Estimated by a model fitted to DFT

[estimated r2SCAN+rVV10] YSi2(10-11) [P6/mmm] grown on HfSiO4(101) [I41/amd] (remark: this method failed a lab check: work of separation): interfacial work of separation = 1.07 J/m^2
[estimated r2SCAN+rVV10] RuAl(110) on ZrN(001) (rock salt structure) (remark: this method has passed no lab check, and failed one on pairs that react): interfacial work of separation = 3.02 J/m^2
[estimated r2SCAN+rVV10] Cu(111) on top of LaInO3(100) (orthorhombic perovskite type) (remark: this method failed a lab check: a work of adhesion's change between two substrates): interfacial work of separation = 1.27 J/m^2
[estimated r2SCAN+rVV10] DyNiSb(100) [F-43m] grown on ThS2(100) [Pnma]: interfacial work of separation = 1.71 J/m^2
[estimated r2SCAN+rVV10] R-3m RbHoSe2(11-20) on R-3m RbDyS2(0001): interfacial work of separation = 0.27 J/m^2
[estimated r2SCAN+rVV10] PrMg(111) [Pm-3m] grown on WN(10-10) [P-6m2]: interfacial work of separation = 2.65 J/m^2
[estimated r2SCAN+rVV10] Be(0001) on top of B-terminated YB2(0001) (aluminium diboride type) (remark: this method has passed no lab check, and failed one on pairs that react): interfacial work of separation = 4.35 J/m^2
[estimated r2SCAN+rVV10] Pm-3m Pd3Sn(110) on I-42d CuGaSe2(110) (remark: this method failed a lab check: work of separation): interfacial work of separation = 1.63 J/m^2
[estimated r2SCAN+rVV10] Pm-3m TiRu(110) on P21/m HfS3(001) (remark: this method failed a lab check: work of separation): interfacial work of separation = 2.27 J/m^2
[estimated r2SCAN+rVV10] Tl(0001) [P63/mmc] grown on Li(110) [Im-3m]: interfacial work of separation = 1.18 J/m^2
[estimated r2SCAN+rVV10] Fm-3m TaC(100) on Im-3 IrAs3(100) (remark: this method failed a lab check: work of separation): interfacial work of separation = 1.14 J/m^2
[estimated r2SCAN+rVV10] MgB2(10-11) [P6/mmm] grown on SnS2(0001) [P-3m1] (remark: this method failed a lab check: work of separation): interfacial work of separation = 1.44 J/m^2
[estimated r2SCAN+rVV10] Bi2Ru2O7(111) [Fd-3m] grown on VTc(111) [Pm-3m]: interfacial work of separation = 3.69 J/m^2
[estimated r2SCAN+rVV10] P4/mmm PdHg(111) on Pnma NiSi(111): interfacial work of separation = 2.94 J/m^2
[estimated r2SCAN+rVV10] CsH(100) [Fm-3m] grown on HfO2(100) [Pca21]: interfacial work of separation = 0.7 J/m^2
[estimated r2SCAN+rVV10] CuAlO2(01-12) [R-3m] grown on LaCuOSe(102) [P4/nmm]: interfacial work of separation = 0.83 J/m^2
[estimated r2SCAN+rVV10] MoS2(0001) [R3m] grown on RbGeI3(100) [Pm-3m]: interfacial work of separation = 0.19 J/m^2
[estimated r2SCAN+rVV10] YRh2(100) [Fd-3m] grown on Ni(110) [Fm-3m]: interfacial work of separation = 3.4 J/m^2
[estimated r2SCAN+rVV10] Rh(100) [Fm-3m] grown on AgIn5Se8(001) [P-42m] (remark: this method failed a lab check: work of separation): interfacial work of separation = 1.86 J/m^2
[estimated r2SCAN+rVV10] Ir(111) on top of WO2(111) (tugarinovite type) (remark: this method has passed no lab check, and failed one on pairs that react): interfacial work of separation = 2.59 J/m^2
[estimated r2SCAN+rVV10] SrO(100) [Fm-3m] grown on Sb2Te2Se(0001) [R-3m]: interfacial work of separation = 0.39 J/m^2
[estimated r2SCAN+rVV10] TaTe2(20-1) [C2/m] grown on DyH2(111) [Fm-3m]: interfacial work of separation = 1.32 J/m^2
[estimated r2SCAN+rVV10] TiSe(10-10) [P63/mmc] grown on CoSi2(111) [Fm-3m]: interfacial work of separation = 1.39 J/m^2
[estimated r2SCAN+rVV10] La2SiO5(010) [P21/c] grown on Te3SeO8(001) [P-1]: interfacial work of separation = 0.61 J/m^2